# Approximate values from a learned model for real and hypothetical materials

[ML-r2SCAN+rVV10 with HSE06 band edges] HfPdSn(110) with an Y2SiO5(10-1) overlayer: band offset VBM(Y2SiO5) − VBM(HfPdSn) = -4.42 eV
[ML-r2SCAN+rVV10] melt-quenched amorphous Si–C–O (33 at.% Si, 46 at.% C and 21 at.% O, density 2.383 g/cm³) (remark: a learned potential made the glass): E_form = -0.42 eV/atom